Q: What does ML-r2SCAN+rVV10 with HSE06 band edges give for La replacing Ra in Ra2MgAs2 (space group Cmc21) (in the growth that favours it most) (remark: further charges may be stable)?
A: The energy of defect formation with the Fermi level at the gap centre is -0.10 eV.

Q: What does an ML model of the study of a defect (r2SCAN, against HSE06's band edges) give for a Be interstitial defect in Ba2Sr5TiO9 (space group R3) (remark: further charges may be stable)?
A: The defect formation energy for a midgap Fermi level, minimized over the allowed atomic chemical potentials is -1.04 eV.

Q: What does ML-r2SCAN with HSE06 band edges give for Ac on Y's site in Li2YScCO2 (space group R3m) (in the growth that favours it most) (remark: further charges may be stable)?
A: The energy of defect formation with the Fermi level at the gap centre is 0.69 eV.

Q: What does ML-r2SCAN+rVV10 with HSE06 band edges give for a Te vacancy defect in CuInTeSi (space group Cc) (in the growth that favours it most) (remark: further charges may be stable)?
A: The energy of defect formation with the Fermi level at the gap centre is 2.07 eV.

Q: What does ML-r2SCAN with HSE06 band edges give for a H interstitial defect in CaAs2O6 (space group P-31m) (in the growth that favours it most) (remark: further charges may be stable)?
A: The energy of defect formation with the Fermi level at the gap centre is 0.54 eV.

Task: estimate the ML-r2SCAN with HSE06 band edges result for antisite Pd on the Mg sublattice in Mg2HgPd3F18 (space group R3m) (in the growth that favours it most) (remark: further charges may be stable).
Answer: energy of defect formation with the Fermi level at the gap centre 0.14 eV

Q: What does ML-r2SCAN+rVV10 with HSE06 band edges give for a S vacancy defect in Sb2As2Te5S (space group R3m) (in the growth that favours it most) (remark: further charges may be stable)?
A: The energy of defect formation with the Fermi level at the gap centre is 0.66 eV.

Q: What does ML-r2SCAN with HSE06 band edges give for O replacing P in LaSiP3 (space group P21/c) (in the growth that favours it most) (remark: further charges may be stable)?
A: The energy of defect formation with the Fermi level at the gap centre is 1.45 eV.

Q: What does ML-r2SCAN with HSE06 band edges give for O vacancy in GeO2 (space group P6222) (in the growth that favours it most) (remark: further charges may be stable)?
A: The energy of defect formation with the Fermi level at the gap centre is 0.64 eV.

Task: estimate the ML model of the study of a defect (r2SCAN, against HSE06's band edges) result for interstitial Au in ZnNiO2 (space group Pca21) (remark: further charges may be stable).
Answer: defect formation energy for a midgap Fermi level, minimized over the allowed atomic chemical potentials 4.13 eV

Q: What does ML-r2SCAN with HSE06 band edges give for B vacancy in Sn(BF4)F (space group P21) (in the growth that favours it most) (remark: further charges may be stable)?
A: The energy of defect formation with the Fermi level at the gap centre is 1.21 eV.

Task: estimate the ML model of the study of a defect (r2SCAN+rVV10, against HSE06's band edges) result for Mg on Sc's site in Sc2SnTe3Se (space group P1) (remark: further charges may be stable).
Answer: defect formation energy for a midgap Fermi level, minimized over the allowed atomic chemical potentials 0.08 eV

Task: estimate the ML-r2SCAN+rVV10 with HSE06 band edges result for Cl on Se's site in GeSe2 (space group P21/c) (in the growth that favours it most) (remark: further charges may be stable).
Answer: energy of defect formation with the Fermi level at the gap centre 0.99 eV

Q: What does an ML model of the study of a defect (r2SCAN, against HSE06's band edges, with one trapped carrier's self-interaction removed) give for Lu replacing Hf in Sr2HfO4 (space group P42/ncm) (remark: further charges may be stable)?
A: The defect formation energy for a midgap Fermi level, minimized over the allowed atomic chemical potentials is -0.03 eV.

Task: estimate the ML-r2SCAN+rVV10 with HSE06 band edges result for Al on Mg's site in MgHg2S3 (space group Imm2) (in the growth that favours it most) (remark: further charges may be stable).
Answer: energy of defect formation with the Fermi level at the gap centre -0.55 eV

Q: What does an ML model of the study of a defect (r2SCAN, against HSE06's band edges) give for a Mn interstitial defect in Zn4Se3S (space group R3m) (remark: further charges may be stable)?
A: The defect formation energy for a midgap Fermi level, minimized over the allowed atomic chemical potentials is 1.56 eV.